Estimates for ideal, clean interfaces

Q: What does estimated r2SCAN+rVV10 give for P-3m1 Co2AlSi2(11-20) on Pm-3m HfRu(110)?
A: The work of separation is 4.4 J/m².

Task: estimate the estimated r2SCAN+rVV10 result for the Ru(0001)/Li2S(111) interface (remark: this method failed a lab check: work of separation).
Answer: work of separation 0.9 J/m²

Task: estimate the estimated r2SCAN+rVV10 result for the LiGa(111)/Zr5Te4(100) interface.
Answer: work of separation 0.5 J/m²

Task: estimate the estimated r2SCAN+rVV10 result for the AuSn4(010)/PdTe(10-11) interface.
Answer: work of separation 1.2 J/m²

Task: estimate the estimated r2SCAN+rVV10 result for the Al(100)/PbF2(111) interface (remark: this method failed a lab check: work of separation).
Answer: work of separation 0.8 J/m²

Q: What does estimated r2SCAN+rVV10 give for the Ti8C5(01-15)/NbB(010) interface?
A: The work of separation is 4.6 J/m².

Task: estimate the estimated r2SCAN+rVV10 result for Pm-3m LaPb3(100) on F-43m AlP(100) (remark: this method failed a lab check: work of separation).
Answer: work of separation 1.5 J/m²

Q: What does estimated r2SCAN+rVV10 give for the TaS3(10-1)/Nb3B4(101) interface?
A: The work of separation is 2 J/m².